Ca2Au3Si4Ge in P-4m2 by ML-r2SCAN → theoretical density 7.4 g/cc
TaCoSi in Pnma by ML-r2SCAN → stiffness coefficient c11 424 GPa
PdSnF6 in R-3 by ML-HSE06 → optical refractive index 1.56
Cu2Ti3Nb(PO4)6 in R3 by ML-r2SCAN+U → vibrational Helmholtz free energy at 100 K 87 meV atom⁻¹
Sr5As3H in P63/mcm, (10-12) surface by ML-r2SCAN → predicted surface bandgap E_g 0.7 eV
C12H18ClNSe3 in P21 by ML-r2SCAN + spin-orbit coupling → spin splitting ΔE_VB 9.1 meV
amorphous W95Si5 oxynitride with 50% N by ML-r2SCAN with HSE06's shift (remark: a learned potential made the glass; this method failed a lab check) → real part of the refractive index at 633 nm 2.48
Ba2MnTeO6 in Fm-3m, (110) surface, from the bulk band edges by ML-r2SCAN+U → electron affinity 3.7 eV
ordered Mg0.5Zn2.5Mo2 in P4/mmm by ML-r2SCAN → K/G 2.0
Sr3Pd3Al in Cmcm by ML-r2SCAN → imaginary part of the interband dielectric function at 1.25 eV 21
Cu2CoGeSe4 in I-4 by ML-r2SCAN → Debye temperature from the mean lattice vibrational frequency 298 K
Y4ZrCuPt2 in I-4 by ML-r2SCAN → CIE 1976 lightness 77